1. C10H10N4O3 [C2]: ML-HSE06 estimated VBM–CBM gap 3.53 eV
2. cobalt technetium fluoride CoTcF6 [P-1]: ML-HSE06 estimated VBM–CBM gap 3.47 eV